Surrogate-model predictions

When Si on S's site next to a vacancy of S in zinc-blende ZnS in F-43m is calculated with estimated HSE06 (remark: shallow levels aren't counted), the (+1/0) defect level above the top of the valence band is 1.33 eV.

When the complex formed by Y substituting for Si and interstitial Cu (Y_Si–Cu_i) in quartz (SiO2) in P3_221, No. 154 is calculated with ML-estimated HSE06 (remark: shallow levels aren't counted), the (+2/+1) defect level above the top of the valence band is 0.36 eV.

When La on Ge's site next to a vacancy of O in rutile GeO2 in P42/mnm is calculated with ML-HSE06 (remark: shallow levels aren't counted), the (+1/-1) defect level above the top of the valence band is 3.15 eV.

When the complex formed by Ga on a lattice site and Zn on a lattice site (Ga_Ge–Zn_Ge) in diamond-cubic Ge in Fd-3m, No. 227 is calculated with surrogate HSE06 (remark: shallow levels aren't counted), the (-1/-2) defect level above the top of the valence band is 0.27 eV.